Estimated by a model fitted to DFT

monoclinic Ga2O3, Mn on Ga's site next to N on O's site by ML-predicted HSE06 (remark: shallow levels aren't counted) => -1/-2 thermodynamic level (from VBM) 3.59 eV
α-quartz SiO2, Cu on Si's site next to Mg on Si's site by ML-estimated HSE06 (remark: shallow levels aren't counted) => energy of the 0/-1 transition above the valence band top 1.94 eV
monoclinic HfO2 (P21/c), substitutional P on the Hf sublattice paired with a Hf_i interstitial by estimated HSE06 (remark: shallow levels aren't counted) => thermodynamic +1/0 level above the valence band 4.44 eV
C (Fd-3m), In on C's site next to Sn on C's site by ML-estimated HSE06 (remark: shallow levels aren't counted) => transition level above valence band (0/-1) 3.46 eV
α-Al2O3 (R-3c), Li_Al-Y_Al pair by surrogate HSE06 (remark: shallow levels aren't counted) => +2/+1 thermodynamic level (from VBM) 0.31 eV